Properties predicted by machine learning for known or invented materials (not first-principles results)

Calculations on Sr on the Y site in monoclinic BaKO$_{7}$Si$_{2}$Y (P2$_{1}$/c) (in the growth limit that most favours this defect) with ML-r2SCAN with HSE06 band edges (remark: further charges may be stable) yield a formation energy with Fermi level in mid gap of -0.2 eV.